# Values estimated by a neural network

Ag7In6Na6Zr2 (space group R-3m) by ML-DFT-r2SCAN -> reflectivity for light of wavelength 550 nm 57.8 %
MgNiRh2 (space group P4/mmm) by ML-DFT-r2SCAN -> reflectivity for light of wavelength 550 nm 67.2 %
Ag8Hf3In (space group P3m1) by ML-DFT-r2SCAN -> reflectivity for light of wavelength 550 nm 61.6 %
AgFe6La2 (space group Fm-3m) by ML-DFT-r2SCAN -> reflectivity for light of wavelength 550 nm 54.8 %
Au5Ga2Sr2 (space group P4/mmm) by ML-DFT-r2SCAN -> reflectivity for light of wavelength 550 nm 60.8 %
CaNiVZn2 (space group P4/mmm) by ML-DFT-r2SCAN -> reflectivity for light of wavelength 550 nm 54.2 %
Zn5Ga9Ag2Sn (space group Cm) by ML-DFT-r2SCAN -> reflectivity for light of wavelength 550 nm 81.4 %
YScZn3CuNi3 (space group P6/mmm) by ML-DFT-r2SCAN -> reflectivity for light of wavelength 550 nm 57.7 %